Machine-learning estimates for possibly hypothetical materials (not simulated directly)

We ran ML-r2SCAN and HSE06 on rubidium lanthanum zirconium oxide (RbLaZrO₄) in R3, No. 146 and found that its ε_s is 19.2.
When calcium lithium nitride (Ca₆Li₂N) in P2₁/c, No. 14 is calculated with ML-DFT-r2SCAN, the formation energy is -0.27 eV/atom.
We ran ML-DFT-r2SCAN on praseodymium iridium silicide (Pr₃IrSi₂) in Fm-3m, No. 225 and found that its K_0 is 77 GPa.
We ran ML-DFT-PBEsol on the (10-11) facet of tin ruthenium boride (SnRu₃B₂) in P6/mmm, No. 191 and found that its surface energy is 2.14 J/m2.
When a-SiO₂/a-HfO₂ (Th oxide layer, 3.6×10¹⁴ cations cm⁻²) is calculated with ML-DFT-r2SCAN (remark: a learned potential made the glass; this method failed a lab check; the HfO2 is largely crystalline), the shift in threshold voltage is -0.413 V.
We ran ML-r2SCAN+rVV10 on the Li₂O(111)–Pd(001) interface (remark: this method failed a lab check) and found that its interface separation energy is 0.96 J/m2.
We ran ML-r2SCAN with HSE06 band edges on Mn substituting for La (Mn_La) in La₂Zr₂O₇ pyrochlore (remark: further charges may be stable) and found that its acceptor ionization energy (-/0) is 2.39 eV.
We ran ML-r2SCAN with HSE06 band edges on N substituting for S (N_S) in Ag₃POS₃ in Cm, No. 8 (growth conditions most conducive to defect formation) (remark: further charges may be stable) and found that its defect formation energy E^f for a mid-gap Fermi level is 2.24 eV.
We ran ML-r2SCAN+rVV10 on amorphous Zr–Si–O (29 at.% Zr, 4.3 at.% Si and 66.7 at.% O) (remark: a learned potential made the glass) and found that its volumetric mass density is 5.11 g/cm3.
When MnGeS₃ in R-3, No. 148 is calculated with ML-r2SCAN+rVV10, the ω_p is 1.46 eV.
We ran ML-HSEsol on potassium iron telluride (K₄FeTe₃) in C2/m, No. 12 and found that its formation energy is -0.96 eV/atom.
We ran ML-DFT-r2SCAN on the (211) facet of magnesium ruthenium germanide (MgRu₄Ge₃) in Im-3m, No. 229 and found that its surface energy is 1.96 J/m2.
We ran ML-r2SCAN+rVV10 on the (001) surface of RbTbGeS4 in P21/c (from the bulk band edges) (remark: 4f levels left out) and found that its IP is 4.10 eV.
When Mg₅Hg₂Te₂Se₅ in C2/m, No. 12 is calculated with ML-r2SCAN+rVV10, the CBM effective mass is 0.207 m_0.
When P212121 GeF2(100) on Pnma YCrO3(110) is calculated with ML-r2SCAN+rVV10 (remark: this method failed a lab check), the work of separation per unit area is 1.54 J/m2.
When the OsO₂–4H-SiC(0001) interface is calculated with ML-DFT-r2SCAN, the areal energy density of the interface is -3.19 J/m2.
When R3m GeTe(11-20) on C2/m BaBiO3(111) is calculated with ML-r2SCAN+rVV10 with HSE06 band edges, the VBM of the film relative to the substrate is 0.69 eV.
When Mg on Al's site in Al4Zn2SeS7 in R3m is calculated with ML-DFT-HSE06 (remark: further charges may be stable), the acceptor ionization energy (-/0) is 0.29 eV.
We ran ML-DFT-HSE06 on amorphous GaSiAsSe (atomic ratio Ga:Si:As:Se = 5:2:25:68) (remark: a learned potential made the glass) and found that its estimated E_g (without band tails) is 2.13 eV.
We ran ML-HSE06 + spin-orbit coupling on the AlₓGa₁₋ₓN (x = 0.75)/InₓAl₁₋ₓN (x = 0.0625) interface on a (0001) AlN substrate (remark: this method failed a lab check) and found that its VBM of the first layer relative to the second layer is 0.00 eV.
We ran ML-r2SCAN+rVV10 with HSE06 band edges on hexagonal Al₅C₃N(0001) grown on cubic LiCl(100) and found that its VBM of the film relative to the substrate is 3.09 eV.
When beryllium cadmium sulfide (BeCdS₂) in R3m, No. 160 is calculated with ML-DFT-r2SCAN, the isotope-pure κ_ph at T = 300 K, averaged over directions (BTE, r2SCAN) is 10.8 W/m·K.
When P-62m Pt2Ge(11-21) on Ia-3d Y3Al5O12(100) is calculated with ML-r2SCAN+rVV10 (remark: this method failed a lab check), the work of separation per unit area is 1.36 J/m2.
When an interstitial H atom (Hᵢ) in francium silver oxide (Fr₃AgO₂) in Ibam, No. 72 is calculated with ML-r2SCAN with HSE06 band edges (remark: further charges may be stable), the transition level ε(0/+) measured from the VBM is 1.70 eV.
We ran ML-DFT-r2SCAN on cryolite-type K₃YF₆ in P2₁/c, No. 14 and found that its r2SCAN electronic dielectric constant is 1.94.
We ran ML-DFT-r2SCAN on the neutral S vacancy (V_S) in rubidium actinium gold sulfide (Rb₃Ac₂AuS₄) in P2₁/c, No. 14 (S-rich) and found that its ΔE_f is 5.10 eV.
We ran ML-HSE06 + spin-orbit coupling on In0.625Al0.25Ga0.125As/AlAs0.9375Sb0.0625 on InP(001) (remark: this method failed a lab check) and found that its VBM of the first layer relative to the second layer is 0.19 eV.
We ran an ML model of a learned potential on amorphous Sb53Sr28Ti12Al7 oxide and found that its volumetric mass density is 4.44 g/cm3.
When the ZnAl₂O₄(001)–Ru(0001) interface is calculated with ML-r2SCAN+rVV10 with HSE06 band edges, the barrier height Φ_Bn is 2.68 eV.
When a neutral Ba vacancy in BaAg8S5 in P21/m (Ba-rich) is calculated with ML-DFT-r2SCAN, the ΔE_f is 5.81 eV.
When Al substituting for Zr (Al_Zr) in ZrSiO₄ in I4₁/a, No. 88 is calculated with ML-r2SCAN with HSE06 band edges (remark: further charges may be stable), the acceptor ionization energy (-/0) is 1.18 eV.
When TlZnB7TeO16 in P21/c is calculated with ML-DFT-r2SCAN, the ε_s is 8.1.